Estimates, from a fitted model

# ML-estimated band-gap energy [electron volts]; ML-estimated modulus of compression [gigapascals]; ML-estimated total thermal conductivity [W/m·K]; ML-estimated Young's modulus [gigapascals]
CsLi<sub>2</sub>Sb = 1.40, 17, 1.79, 27.6
P3<sub>2</sub>21 Eu<sub>0.6</sub>Ca<sub>0.4</sub>Cu<sub>2</sub>SiSe<sub>4</sub> = 2.10, 58, 0.86, 61
R3 BaSc<sub>2</sub>GeSe<sub>6</sub> = 1.53, 45, 0.89, 59
Ge<sub>0.97</sub>Ti<sub>0.02</sub>Cr<sub>0.0192</sub>Mo<sub>0.0008</sub>Te = 0.64, 37, 1.61, 55
Mn<sub>0.9</sub>Fe<sub>0.1</sub>B<sub>2</sub>O<sub>4</sub> = 4.44, 190, 9.2, 215
Ba<sub>2</sub>AsO<sub>3</sub>N = 3.59, 64, 1.56, 73
Cs0.15Ga1.85Se2.85 = 2.33, 39, 1.18, 53
CaAl1.98Ga0.02S4 = 4.71, 46, 2.41, 66